We used a machine-learned model to estimate what the named method would give for every value below; these are not calculations or measurements. Some random noise has been added.

The surrogate HSE06 hybrid DFT value of the binding energy (positive if they attract) (between neutral defects) for O on Si's site next to interstitial Mo in diamond cubic Si (Fd-3m) is 2.6 eV.
Question: For Hf (hcp) on Si (100) with antimony on a host lattice site at the interface (remark: an idealized interface), what is the interfacial dopant segregation energy in surrogate r2SCAN meta-GGA? Answer: -1.4 eV.
Going by surrogate r2SCAN meta-GGA, the interfacial segregation energy (energy at the preferred interface site, taking the semiconductor interior as zero) for sulfur at a site normally held by Si at the interface of Si (111) with an overlayer of NbAu₂ (relaxed from COD 1510446) (remark: an idealized interface) should be -1.8 eV.
We consider a film of La (111) on B-ended ZrB₂ (0001) with 3.8e14 chlorine atoms per square centimetre at the interface (remark: this method has passed no lab check, and failed one on pairs that react), for which the surrogate r2SCAN+rVV10 relaxed separation work (lower of the values for leaving the impurity on the film or on the substrate) is 4.2 J/m2.
Surrogate HSE06 hybrid DFT puts the association energy (neutral pair from neutral constituents, isolated defects minus complex) for a pair made of a N-for-O substitution and a Cr interstitial (N_O–Crᵢ) in cassiterite (tin(IV) oxide) at 3.7 eV.
Method: surrogate HSE06 hybrid DFT; property: binding energy (positive if they attract) (between neutral defects); structure: the vacancy-zirconium pair (V_{O}–Zr_{Al}) in rhombohedral lanthanum aluminate (R-3c); value: -0.2 eV.
Property: trapping energy (energy released when the neutral cluster binds one more neutral interstitial); system: the Ag_i defect held at a vacancy whose nearest neighbours include one Ga in Si-I; surrogate HSE06 hybrid DFT value: 4.2 eV.
System: a S_N-In_B pair in h-BN (P63/mmc, No. 194); functional: surrogate HSE06 hybrid DFT; pairing energy for neutral defects (> 0 is attractive): 3.4 eV.
Question: For the Ru (0001)/tetragonal zirconia-structured HfO₂ (001) boundary decorated with nitrogen at a dose of 7.9e14 cm^-2 (remark: not checked against measurements), what is the relaxed separation energy per unit area in surrogate r2SCAN meta-GGA? Answer: 0.96 J/m2.
Modelling the Bi_Si substitutional defect at the plane of contact between ErSi (CrB type) and Si (110) (remark: an idealized interface) with surrogate r2SCAN meta-GGA, one finds that the segregation energy is -1.2 eV.
With the surrogate HSE06 hybrid DFT functional, the binding energy (positive if they attract) (between neutral defects) for the copper–palladium complex (Cu_i–Pd_Al) in θ-alumina works out to 1.4 eV.
Surrogate HSE06 hybrid DFT predicts the binding energy (positive if they attract) (between neutral defects) for a vanadium interstitial paired with a N-for-O substitution in tetragonal TiSrO3 (#140) to be 3.44 eV.
In the surrogate r2SCAN meta-GGA description of the tellurium-on-Si substitution located at the Si (100)/TaGe₂ boundary (remark: an idealized interface), the segregation energy (final minus initial energy as the dopant leaves the semiconductor interior for the best interface site) is -1.0 eV.
Q: What is the surrogate r2SCAN meta-GGA relaxed work of separation for Os (0001) on Ni₂Si (210) with nitrogen at an areal density of 8.1 nm^-2 trapped beneath the film (remark: not checked against measurements)? A: 1.8 J/m2.
The surrogate r2SCAN meta-GGA prediction for the segregation energy of a single zirconium interstitial at the plane of contact between TaRh₃ (relaxed from COD 1537859) and Si (100) (remark: an idealized interface) is -2.9 eV.
[surrogate r2SCAN meta-GGA] The work of separation after relaxation for an interface holding hydrogen at an areal density of 3.2 nm^-2 between Cr (110) and NbB (111) (remark: not checked against measurements) is about 4.4 J/m2.
In the surrogate r2SCAN meta-GGA description of the Re (0001)-on-AlN (112̄0) interface carrying 7.5 titanium atoms per square nanometre (remark: not checked against measurements), the work of separation after relaxation is 2.91 J/m2.
The surrogate r2SCAN meta-GGA number for the relaxed interfacial work of separation of the Mo (110)/Sc₂O₃ (110) interface with 7.3 atoms/nm² of oxygen (remark: not checked against measurements) is 1.0 J/m2.
